{"formula": "zinc strontium titanium sulfide ZnSrTiS₄", "sg": "P2₁/m", "xc": "ML-r2SCAN+rVV10", "CBM effective mass [m0]": 1.8}
{"formula": "a-P₀.₉Sr₀.₁O₁.₇₁N₀.₄₃ on an InP substrate", "xc": "ML-r2SCAN with hybrid band edges", "remark": "a learned potential made the glass; this method failed a lab check", "CBO (P₀.₉Sr₀.₁O₁.₇₁N₀.₄₃ − InP) [eV]": 4.6}